## ordered Al1.5Ga0.5O3 in R-3, La replacing Al (La(Al)), at the allowed chemical potentials that minimize its formation energy
ML-r2SCAN with HSE06 band edges results
remark: further charges may be stable
defect formation energy E^f for a mid-gap Fermi level: 4.47 eV

## Ag7VS6 in Pc, O replacing S (O(S)), at the allowed chemical potentials that minimize its formation energy
ML-r2SCAN with HSE06 band edges results
remark: further charges may be stable
defect formation energy E^f for a mid-gap Fermi level: 0.65 eV

## Zr2OSe3 in C2/m, F on O's site, in the growth that favours it most
ML-r2SCAN with HSE06 band edges results
remark: further charges may be stable
defect formation energy E^f for a mid-gap Fermi level: -0.42 eV

## La2CuNbO6 in P21/c, Gd replacing La (Gd(La))
an ML model of the study of a defect (r2SCAN, against HSE06's band edges) results
remark: further charges may be stable
defect formation energy (DFE) with EF at the center of the band gap, under defect-favoring growth conditions: 0.03 eV

## CaSiN2 in Pna21, B replacing Si (B(Si))
an ML model of the study of a defect (r2SCAN, against HSE06's band edges) results
remark: further charges may be stable
defect formation energy (DFE) with EF at the center of the band gap, under defect-favoring growth conditions: 1.58 eV

## orthorhombic perovskite KCaF3, Li replacing Ca (Li(Ca)), at the allowed chemical potentials that minimize its formation energy
ML-r2SCAN with HSE06 band edges results
remark: further charges may be stable
defect formation energy E^f for a mid-gap Fermi level: -1.20 eV

## Mg2SnGeSb4 in I-4, missing Ge atom (V(Ge)), at the allowed chemical potentials that minimize its formation energy
ML-r2SCAN with HSE06 band edges results
remark: further charges may be stable
defect formation energy E^f for a mid-gap Fermi level: 1.48 eV

## V2O5 in Pnma, Os replacing vanadium (Os(V))
an ML model of the study of a defect (r2SCAN+rVV10, against HSE06's band edges) results
remark: further charges may be stable
defect formation energy (DFE) with EF at the center of the band gap, under defect-favoring growth conditions: 0.61 eV

## CaZrS3 in Pnma, Nb on Zr's site, in the growth that favours it most
ML-r2SCAN with HSE06 band edges results
remark: further charges may be stable
defect formation energy E^f for a mid-gap Fermi level: 0.55 eV

## Sn3O4 in P21/c, Cu replacing Sn (Cu(Sn))
an ML model of the study of a defect (r2SCAN+rVV10, against HSE06's band edges) results
remark: further charges may be stable
defect formation energy (DFE) with EF at the center of the band gap, under defect-favoring growth conditions: 1.61 eV

## NbSbO4 in Pna21, Zr replacing Nb (Zr(Nb)), at the allowed chemical potentials that minimize its formation energy
ML-r2SCAN with HSE06 band edges results
remark: further charges may be stable
defect formation energy E^f for a mid-gap Fermi level: -0.11 eV

## RbSmSiS4 in P212121, missing S atom (V(S)), at the allowed chemical potentials that minimize its formation energy
ML-r2SCAN+rVV10 with HSE06 band edges results
remark: further charges may be stable
defect formation energy E^f for a mid-gap Fermi level: 1.55 eV

## InN in P63mc, Ag interstitial (Ag(i))
an ML model of the study of a defect (r2SCAN, against HSE06's band edges) results
remark: further charges may be stable
defect formation energy (DFE) with EF at the center of the band gap, under defect-favoring growth conditions: 2.68 eV

## Na6Mg2Al2HfSnO12 in C2, F replacing O (F(O))
an ML model of the study of a defect (r2SCAN, against HSE06's band edges, with one trapped carrier's self-interaction removed) results
remark: further charges may be stable
defect formation energy (DFE) with EF at the center of the band gap, under defect-favoring growth conditions: 0.53 eV

## HgBeTe2 in Pmn21, Hg vacancy, in the growth that favours it most
ML-r2SCAN+rVV10 with HSE06 band edges results
remark: further charges may be stable
defect formation energy E^f for a mid-gap Fermi level: 0.02 eV

## Cu2SiO3 in P212121, Al on Si's site
an ML model of the study of a defect (r2SCAN, against HSE06's band edges, with one trapped carrier's self-interaction removed) results
remark: further charges may be stable
defect formation energy (DFE) with EF at the center of the band gap, under defect-favoring growth conditions: 0.05 eV

## CdS in P63mc, Ag replacing Cd (Ag(Cd)), at the allowed chemical potentials that minimize its formation energy
ML-r2SCAN+rVV10 with HSE06 band edges results
remark: further charges may be stable
defect formation energy E^f for a mid-gap Fermi level: 0.72 eV

## spinel MgIn2S4, Li replacing Mg (Li(Mg)), at the allowed chemical potentials that minimize its formation energy
ML-r2SCAN with HSE06 band edges results
remark: further charges may be stable
defect formation energy E^f for a mid-gap Fermi level: 0.40 eV

## Ba2CaSe3 in P-3m1, Ba on Ca's site, in the growth that favours it most
ML-r2SCAN+rVV10 with HSE06 band edges results
remark: further charges may be stable
defect formation energy E^f for a mid-gap Fermi level: 0.26 eV

## Hf3SiO8 in P-43m, missing Hf atom (V(Hf)), at the allowed chemical potentials that minimize its formation energy
ML-r2SCAN with HSE06 band edges results
remark: further charges may be stable
defect formation energy E^f for a mid-gap Fermi level: 1.87 eV

## SiC in P63mc, Cu interstitial (Cu(i))
an ML model of the study of a defect (r2SCAN, against HSE06's band edges) results
remark: further charges may be stable
defect formation energy (DFE) with EF at the center of the band gap, under defect-favoring growth conditions: 5.21 eV

## BeSiAg4TeS5 in Ama2, Al on Si's site, in the growth that favours it most
ML-r2SCAN with HSE06 band edges results
remark: further charges may be stable
defect formation energy E^f for a mid-gap Fermi level: 0.10 eV

## Na5Nd4Si4O16F in I-4, P on O's site, in the growth that favours it most
ML-r2SCAN with HSE06 band edges results
remark: further charges may be stable
defect formation energy E^f for a mid-gap Fermi level: 2.94 eV

## NiAlBO4 in Pnma, F replacing O (F(O)), at the allowed chemical potentials that minimize its formation energy
ML-r2SCAN with HSE06 band edges results
remark: further charges may be stable
defect formation energy E^f for a mid-gap Fermi level: 1.04 eV